ML estimates (not first-principles results):

At the ML-r2SCAN level, AlIr₉Mg₂ in P3̄m1, no. 164 shows a cohesive energy of 6.15 eV/atom.

At the ML-r2SCAN level, O₁₂V₂Y₅ in C2/m, no. 12 shows an estimated gap slope with log volume of 0.43 eV.

According to ML-r2SCAN+rVV10, Pd₂Te₃V in P2₁/m, no. 11 has an estimated band gap with spin-orbit coupling of 0.01 eV.

According to ML-r2SCAN, B₂TiZr in Amm2, no. 38 has an estimated band gap with spin-orbit coupling of 0.01 eV.